formula; symmetry; theory; E_form [eV/atom]
Nd2Co3Ga; No. 166; ML-r2SCAN meta-GGA; -0.13
Y2TlPb3; No. 38; ML-r2SCAN meta-GGA; -0.46
La5In2; C2/c; ML-r2SCAN meta-GGA; -0.39
SrYAuTe3; No. 63; ML-r2SCAN+rVV10; -1.37
Sc4Ni3N5; No. 6; ML-r2SCAN meta-GGA; -1.35
La3Pt4Au4; P-1; ML-r2SCAN meta-GGA; -0.93
BaAc2GeS2; No. 194; ML-r2SCAN+rVV10; -1.90
Ge24H36N10Ca; No. 2; ML-r2SCAN+rVV10; -0.15